ML-r²SCAN gives AcFeNiGe2 (#119) an estimated band gap Eg of 0.00 eV.
ML-r²SCAN gives MnGa8CoRh10 (#8) a G of 83 GPa.
ML-r²SCAN predicts that AlW on amorphous HfO2 with 4.5 O/nm² between them (remark: a learned potential made the glass) has an unrelaxed work of adhesion of 3.17 J/m2.
ML-r²SCAN predicts that La23CoSi72 (P-6m2) has a heat of formation of -0.44 eV atom⁻¹.
ML-HSE predicts that AcBO3 (Pnma) has an estimated band gap Eg of 6.34 eV.
ML-r²SCAN gives Gd3MgAlS7 (#173) a K0 of 63 GPa.
ML-r²SCAN gives a neutral V_Pt center in Sr3Pt2 (#148) (at the Pt-rich extreme) a ΔEf of 1.93 eV.
ML-r2SCAN+rVV10 gives Pb(001) on RuO2(101) (rutile structure) (remark: this method failed a lab check) an ideal work of separation of 1.19 J/m2.